A Tl monovacancy in tetragonal PbTl$_{4}$Te$_{3}$ in I4/mcm, #140 (optimal growth conditions for forming the defect) was studied in ML-r²SCAN with HSE06 band edges (remark: further charges may be stable), where its energy of defect formation with the Fermi level at the gap centre equals -0.12 eV.

Within ML-r²SCAN+rVV10 with HSE06 band edges, Zn on the Ge site in tetragonal ZnGeSb$_{2}$ in I$\bar{4}$2d, #122 (optimal growth conditions for forming the defect) (remark: further charges may be stable) is found to have an energy of defect formation with the Fermi level at the gap centre of 0.09 eV.

Within ML-r²SCAN with HSE06 band edges, C on P's site in AlGeP in P3m1 (in the growth that favours it most) (remark: further charges may be stable) is found to have an energy of defect formation with the Fermi level at the gap centre of 0.95 eV.

An In monovacancy in triclinic In$_{11}$O$_{15}$N in P1, #1 (optimal growth conditions for forming the defect) was studied in ML-r²SCAN with HSE06 band edges (remark: further charges may be stable), where its energy of defect formation with the Fermi level at the gap centre equals 5.53 eV.

A Ta monovacancy in rhombohedral TaAgO$_{3}$ in R3c, #161 (optimal growth conditions for forming the defect) was studied in ML-r²SCAN with HSE06 band edges (remark: further charges may be stable), where its energy of defect formation with the Fermi level at the gap centre equals 2.51 eV.

An As monovacancy in tetragonal YAsO$_{4}$ in I4$_{1}$/amd, #141 (optimal growth conditions for forming the defect) was studied in ML-r²SCAN with HSE06 band edges (remark: further charges may be stable), where its energy of defect formation with the Fermi level at the gap centre equals 6.52 eV.

A Cl-on-O substitution in tetragonal beta-Bi$_{2}$O$_{3}$ (optimal growth conditions for forming the defect) was studied in ML-r²SCAN with HSE06 band edges (remark: further charges may be stable), where its energy of defect formation with the Fermi level at the gap centre equals 0.25 eV.

Within ML-r²SCAN with HSE06 band edges, a Ti-on-Cu substitution in orthorhombic CuErS$_{2}$ in Pnma, #62 (optimal growth conditions for forming the defect) (remark: further charges may be stable) is found to have an energy of defect formation with the Fermi level at the gap centre of 2.26 eV.

The Bi self-interstitial in orthorhombic BiSnCs in C222$_{1}$, #20 (optimal growth conditions for forming the defect) was studied in ML-r²SCAN with HSE06 band edges (remark: further charges may be stable), where its energy of defect formation with the Fermi level at the gap centre equals 1.24 eV.

Within ML-r²SCAN with HSE06 band edges, a S monovacancy in tetragonal InK$_{2}$BS$_{4}$ in I$\bar{4}$, #82 (optimal growth conditions for forming the defect) (remark: further charges may be stable) is found to have an energy of defect formation with the Fermi level at the gap centre of 1.32 eV.

An In-on-Bi substitution in triclinic V$_{2}$Bi$_{4}$O$_{11}$ in P$\bar{1}$, #2 (optimal growth conditions for forming the defect) was studied in ML-r²SCAN with HSE06 band edges (remark: further charges may be stable), where its energy of defect formation with the Fermi level at the gap centre equals 0.91 eV.

Within an ML model of the study of a defect (r²SCAN, against HSE06's band edges, with one trapped carrier's self-interaction removed), an In monovacancy in triclinic Ga$_{3}$InS$_{6}$ in P$\bar{1}$, #2 (remark: further charges may be stable) is found to have a defect formation energy E$_{f}$ (E$_{F}$ at midgap, most favorable chemical potentials) of 1.91 eV.